Estimates for ideal, clean interfaces

ML-r2SCAN+rVV10 run on Ce(001) on TaN(10−10) (tungsten carbide structure) (remark: this method has passed no lab check, and failed one on pairs that react) finished: interfacial work of separation = 2.99 J/m²
ML-r2SCAN+rVV10 run on P-3m1 TiTe2(0001) on I-4 Zr3Te(101) finished: interfacial work of separation = 1.22 J/m²
ML-r2SCAN+rVV10 run on orthorhombic CaAg (010)/tetragonal diplatinum silicide (101) stack finished: interfacial work of separation = 2.31 J/m²
ML-r2SCAN+rVV10 run on orthorhombic copper monotelluride (001)/cubic PtSn2 (111) stack finished: interfacial work of separation = 0.46 J/m²